Calculated results with some random noise added

[approximate HSE06] α-Al2O3, complex of carbon at an oxygen site and a hydrogen interstitial (remark: C_O–H_i(+7) may not be converged; C_O–H_i(+5) may not be converged; the host may rearrange around C_O–H_i(+5)): +7/+5 level relative to the VBM = 0.98 eV
[approximate HSE06] monoclinic HfO2, complex of La replacing a Hf atom and Sn at a Hf site (remark: the host may rearrange around La_Hf–Sn_Hf(+1)): transition level above valence band (+1/0) = 0.17 eV
[approximate HSE06] 4H-SiC, 1NN complex of Be at a site normally held by Si with Be on the Si sublattice (remark: Be_Si–Be_Si can rearrange into a lower defect): ε(-1/-2) − E_V = 0.89 eV